These calculated values have been blurred a little, so none is exact

When F on O's site next to Mg on Al's site in θ-Al2O3 [C2/m] is calculated with approximate HSE06, the binding energy (positive if they attract) (F_O(-1) + Mg_Al(-1) → F_O–Mg_Al(-2)) is 0.27 eV.
We ran approximate HSE06 on Sn on Ga's site next to interstitial H in zinc-blende GaAs [F-43m] and found that its binding energy (positive if they attract) (Sn_Ga(+1) + H_i(-1) → Sn_Ga–H_i(0)) is 0.37 eV.
We ran approximate HSE06 on the B(C)-Be(Si) associate in 4H-SiC (remark: B_C–Be_Si can rearrange into a lower defect) and found that its binding energy (positive if they attract) (B_C(0) + Be_Si(-1) → B_C–Be_Si(-1)) is 1.97 eV.
When the P(Si)-P(Si) associate in zinc-blende SiGe [F-43m] (an ordered alloy) is calculated with approximate HSE06 (remark: P_Si–P_Si can rearrange into a lower defect; P_Si(+1) can rearrange into a lower defect), the binding energy (positive if they attract) (P_Si(+1) + P_Si(+1) + e⁻ → P_Si–P_Si(+1)) is -0.02 eV.